| crystal | space group | method | result |
|---|---|---|---|
| monoclinic Ta20Si13 | P21, no. 4 | ML-r²SCAN, quasi-harmonic to first order | α_V/3 at 300 K (r2SCAN) 6.3 ×10⁻⁶ K⁻¹ |
| LuOs2Ge2 | I4/mmm | ML-r²SCAN, quasi-harmonic to first order | α_V/3 at 300 K (r2SCAN) 7.6 ×10⁻⁶ K⁻¹ |
| cubic Ag2Ti4As | Fd-3m, no. 227 | ML-r2SCAN meta-GGA | α_V/3 at 300 K 10.8 ×10⁻⁶ K⁻¹ |
| orthorhombic AlSc3C4 | Pmmm, no. 47 | ML-r2SCAN meta-GGA | α_V/3 at 300 K 7.8 ×10⁻⁶ K⁻¹ |
| hexagonal ZnZr2GeTe | P-6m2, no. 187 | ML-r²SCAN+rVV10, quasi-harmonic to first order | α_V/3 at 300 K (r2SCAN) 10.3 ×10⁻⁶ K⁻¹ |
| tetragonal ZnBa2Ge2O7 | P-421m, no. 113 | ML-r²SCAN, quasi-harmonic to first order | α_V/3 at 300 K (r2SCAN) 9.2 ×10⁻⁶ K⁻¹ |
| triclinic HfTi7N8 | P-1, no. 2 | ML-r2SCAN meta-GGA | α_V/3 at 300 K 7.3 ×10⁻⁶ K⁻¹ |
| B3Pt4Rh8 | P42/nnm | ML-r2SCAN meta-GGA | α_V/3 at 300 K 8.8 ×10⁻⁶ K⁻¹ |
| Ni2CuC2 | R-3m | ML-r²SCAN, quasi-harmonic to first order | α_V/3 at 300 K (r2SCAN) 9.8 ×10⁻⁶ K⁻¹ |
| Y3Zn2Al7 | Pmma | ML-r²SCAN, quasi-harmonic to first order | α_V/3 at 300 K (r2SCAN) 13.0 ×10⁻⁶ K⁻¹ |
| Bi6WO12 | R-3 | ML-r2SCAN meta-GGA | α_V/3 at 300 K 9.0 ×10⁻⁶ K⁻¹ |
| tetragonal Sn5Mg9Li16P18 | I41cd, no. 110 | ML-r²SCAN+rVV10 | α_V/3 at 300 K 14.3 ×10⁻⁶ K⁻¹ |